Surrogate-model predictions:

compound & theory & remark & ideal work of separation with unrelaxed surfaces [J/m^2] \\
\hline
GaPb on a SiO2 substrate & ML-r2SCAN & a learned potential made the glass & 0.05 \\
In3Ta on a HfO2 substrate, interfacial oxygen 4.5 nm⁻² & ML-r2SCAN & a learned potential made the glass & 2.25 \\
largely disordered Y3Cr on a HfO2 substrate & ML-r2SCAN & a learned potential made the glass & 4.16 \\
crystalline W3TiN4 on a ZrO2 substrate, interfacial oxygen 4.5 nm⁻² & ML-r2SCAN & a learned potential made the glass & 4.60 \\
crystalline TiLaN2 on an Al2O3 substrate & ML-r2SCAN & a learned potential made the glass & 2.03 \\
Rh3W on amorphous HfO2 & ML-r2SCAN & a learned potential made the glass & 1.81 \\
Bi3Ru on a ZrO2 substrate & ML-r2SCAN & a learned potential made the glass & 0.12 \\
crystalline AlC on an Al2O3 substrate & ML-r2SCAN & a learned potential made the glass & 2.61 \\
AgMg on a ZrO2 substrate, interfacial oxygen 7 nm⁻² & ML-r2SCAN & a learned potential made the glass & 4.12 \\
crystalline IrTaC2 on amorphous Al2O3 & ML-r2SCAN & a learned potential made the glass & 1.38 \\
Sr3Pd on amorphous ZrO2 & ML-r2SCAN & a learned potential made the glass & 2.66 \\
largely disordered TiZr on an Al2O3 substrate & ML-r2SCAN & a learned potential made the glass & 4.36 \\
crystalline TcW on a ZrO2 substrate, interfacial oxygen 2 nm⁻² & ML-r2SCAN & a learned potential made the glass & 3.10 \\
crystalline Tc3Ta on a HfSiO4 substrate, interfacial oxygen 7 nm⁻² & ML-r2SCAN & a learned potential made the glass & 1.45 \\
Hf on a SiO2 substrate & ML-r2SCAN & a learned potential made the glass & 3.22 \\
Ti3Ag on a ZrO2 substrate & ML-r2SCAN & a learned potential made the glass & 3.63 \\
Ru3Si on an Al2O3 substrate, interfacial oxygen 7 nm⁻² & ML-r2SCAN & a learned potential made the glass & 2.03 \\
crystalline Ta3AuN4 on amorphous Al2O3 with 4.5 O/nm² between them & ML-r2SCAN & a learned potential made the glass & 3.64 \\
Ti3Ag on a SiO2 substrate & ML-r2SCAN & a learned potential made the glass & 1.57 \\
RuTa on an Al2O3 substrate, interfacial oxygen 2 nm⁻² & ML-r2SCAN & a learned potential made the glass & 2.66 \\
HfSi on amorphous SiO2 & ML-r2SCAN & a learned potential made the glass & 1.39 \\
crystalline MoTa on a ZrO2 substrate, interfacial oxygen 2 nm⁻² & ML-r2SCAN & a learned potential made the glass & 3.20 \\
NbZr on an Al2O3 substrate & ML-r2SCAN & a learned potential made the glass & 3.42 \\
La3Mg on amorphous ZrO2 & ML-r2SCAN & a learned potential made the glass & 3.57 \\
TiN on amorphous HfO2 & ML-r2SCAN & a learned potential made the glass & 2.20 \\
largely disordered Ti3Ru on a HfO2 substrate, interfacial oxygen 4.5 nm⁻² & ML-r2SCAN & a learned potential made the glass & 4.09 \\
CuNi on a HfSiO4 substrate & ML-r2SCAN & a learned potential made the glass & 0.85 \\
crystalline NbZrN2 on an Al2O3 substrate & ML-r2SCAN & a learned potential made the glass & 1.16 \\
Si3Zr on an Al2O3 substrate & ML-r2SCAN & a learned potential made the glass & 1.32 \\
largely disordered Cu3Zr on a ZrO2 substrate & ML-r2SCAN & a learned potential made the glass & 3.35 \\
largely disordered La3Ru on amorphous HfO2 & ML-r2SCAN & a learned potential made the glass & 3.50 \\
crystalline Al3Ta on an Al2O3 substrate, interfacial oxygen 2 nm⁻² & ML-r2SCAN & a learned potential made the glass & 1.92 \\